A fitted model's guesses for known or invented materials

[ML-DFT (r2SCAN)] In₂AlN₃ (Cmc2₁): ε(0) = 10.9